Surrogate-model predictions for real and hypothetical materials (not calculations)

SnFeCr2F8 in No. 2 by ML-r2SCAN+U → estimated minimum direct band gap 1.9 eV
GeSnO3 in No. 160 by ML-r2SCANh → estimated minimum direct band gap 3.8 eV
C13H13N5O in P-1 by ML-r2SCANh → estimated minimum direct band gap 3.7 eV
Ba9Sn4O17 in I-4 by ML-HSE06 hybrid DFT → estimated minimum direct band gap 4.2 eV